Estimated by a model fitted to DFT

| crystal | system | method | remark | (+2/+1) level measured from the valence band maximum [eV] |
|---|---|---|---|---|
| m-HfO2 | P occupying one Hf site as a nearest neighbour of one La atom in place of a host Hf atom | ML-estimated HSE06 | shallow levels aren't counted | 0.28 |